crystal  symmetry  theory  imaginary part of the interband dielectric function at 5 eV
rhombohedral Ba2 Sr2 Zr3  R3̄m  ML-r²SCAN  2.57